{"compound": "La4Yb3YPd21Pt9", "space_group": "P6/mmm", "method": "ML-r²SCAN", "interband ε2 averaged over 800–2500 nm": 40.1}
{"compound": "Mg3RhSn", "space_group": "Cmcm", "method": "ML-r²SCAN", "interband ε2 averaged over 800–2500 nm": 29.9}
{"compound": "CaZn12", "space_group": "I4/mmm", "method": "ML-r²SCAN", "interband ε2 averaged over 800–2500 nm": 58.2}
{"compound": "Cu4Ga", "space_group": "I4/m", "method": "ML-r²SCAN", "interband ε2 averaged over 800–2500 nm": 12.0}
{"compound": "Ti10In4Ga6Ir5", "space_group": "I4/mmm", "method": "ML-r²SCAN", "interband ε2 averaged over 800–2500 nm": 34.2}
{"compound": "Fe4Rh5Pd", "space_group": "P4/mmm", "method": "ML-r²SCAN", "interband ε2 averaged over 800–2500 nm": 32.5}
{"compound": "Ag6SbSn", "space_group": "P-6m2", "method": "ML-r²SCAN", "interband ε2 averaged over 800–2500 nm": 45.1}
{"compound": "Ir3Sb4", "space_group": "C2/m", "method": "ML-r²SCAN", "interband ε2 averaged over 800–2500 nm": 25.2}
{"compound": "AlAuZn3", "space_group": "P21/m", "method": "ML-r²SCAN", "interband ε2 averaged over 800–2500 nm": 59.4}
{"compound": "Sc3GeZn2", "space_group": "P4/mmm", "method": "ML-r²SCAN", "interband ε2 averaged over 800–2500 nm": 23.6}
{"compound": "LaSc3Zn4Ga4Cu8", "space_group": "R3m", "method": "ML-r²SCAN", "interband ε2 averaged over 800–2500 nm": 45.9}
{"compound": "La2ZrC2", "space_group": "P42/mnm", "method": "ML-r²SCAN", "interband ε2 averaged over 800–2500 nm": 23.0}
{"compound": "HoCu4Ag", "space_group": "F-43m", "method": "ML-r²SCAN", "interband ε2 averaged over 800–2500 nm": 35.8}
{"compound": "BaAg2LiS4", "space_group": "I222", "method": "ML-r2SCAN+rVV10", "interband ε2 averaged over 800–2500 nm": 6.8}
{"compound": "Pt2RhAl", "space_group": "P4/mmm", "method": "ML-r²SCAN", "interband ε2 averaged over 800–2500 nm": 33.2}
{"compound": "ScRhPtGa", "space_group": "I-4m2", "method": "ML-r²SCAN", "interband ε2 averaged over 800–2500 nm": 18.7}
{"compound": "Pd4Ag2Au5", "space_group": "P-1", "method": "ML-r²SCAN", "interband ε2 averaged over 800–2500 nm": 27.0}
{"compound": "Ti2MnPt", "space_group": "Cmcm", "method": "ML-r²SCAN", "interband ε2 averaged over 800–2500 nm": 37.0}
{"compound": "V2Co3Pt6Rh5", "space_group": "R-3m", "method": "ML-r²SCAN", "interband ε2 averaged over 800–2500 nm": 81.6}
{"compound": "Hf7WN8", "space_group": "Fm-3m", "method": "ML-r²SCAN", "interband ε2 averaged over 800–2500 nm": 50.1}
{"compound": "Ti16Sb4Mo2C9N3", "space_group": "Cm", "method": "ML-r²SCAN", "interband ε2 averaged over 800–2500 nm": 41.8}
{"compound": "InTiMo2O6", "space_group": "I4/mmm", "method": "ML-r²SCAN", "interband ε2 averaged over 800–2500 nm": 6.0}
{"compound": "Ca2BeZnBi4", "space_group": "I-4m2", "method": "ML-r2SCAN+rVV10", "interband ε2 averaged over 800–2500 nm": 8.7}
{"compound": "CaHfRu6B4", "space_group": "Pmmm", "method": "ML-r²SCAN", "interband ε2 averaged over 800–2500 nm": 41.8}